Estimated by a model fitted to DFT

formula  symmetry  system  functional  E$_{bind}$ for (Li$_{i}$-Mn$_{i}$)$^{•••}$ from Li$_{i}^{•}$ + Mn$_{i}^{••}$ (energy released on pairing) [eV]
monoclinic hafnia  P2$_{1}$/c, no. 14  complex of Mn at an interstitial site and Li at an interstitial site  ML-predicted HSE06 hybrid DFT  -0.29